ML-r2SCAN gives amorphous Sr80H20 (2.281 g/cm3) (remark: a learned potential made the glass) a static dielectric constant of 13.9. ML-r²SCAN+rVV10 predicts that triclinic La3SnBr5 [P-1] has a mean electron effective mass of 1.03 electron masses.